Estimated by a model fitted to DFT

crystal, method, remark, work of separation W_sep [J m⁻²]
Ni(111)/WSi₂(110) stack, surrogate r²SCAN+rVV10, "this method has passed no lab check, and failed one on pairs that react", 4.5
cubic ScPt₃(100) grown on cubic ThN(100), surrogate r²SCAN+rVV10, -, 3.49
tetragonal CoSn₂(101) grown on tetragonal GeO₂(110), surrogate r²SCAN+rVV10, this method failed a lab check: work of separation, 0.94
cubic LaMg₂(110) grown on marcasite-type OsSb₂(110), surrogate r²SCAN+rVV10, this method failed a lab check: work of separation, 2.47
tetragonal TaAs(103) grown on orthorhombic Ba₂ZnSb₂(110), surrogate r²SCAN+rVV10, this method failed a lab check: work of separation, 0.85
cubic V₃Ge(110) grown on Nowotny–Juza LiZnP(110), surrogate r²SCAN+rVV10, this method failed a lab check: work of separation, 2.74
cubic Laves phase MgCu₂(100) grown on monoclinic TaTe₂(201̄), surrogate r²SCAN+rVV10, -, 1.2
Cu₃Au(111)/CaTiO₃(100) stack, surrogate r²SCAN+rVV10, this method failed a lab check: a work of adhesion's change between two substrates, 0.83
Pnma PtSi(011) on Pnma PdGe(011), surrogate r²SCAN+rVV10, -, 2.68
Fm-3m Rh(100) on Pna21 ZnGeN2(010), surrogate r²SCAN+rVV10, this method failed a lab check: work of separation, 3.08
Fm-3m HfO2(111) on Immm CsS(101), surrogate r²SCAN+rVV10, -, 0.29
hexagonal MoC(101̄0) grown on Pu2C3-type Y₂C₃(110), surrogate r²SCAN+rVV10, -, 3.29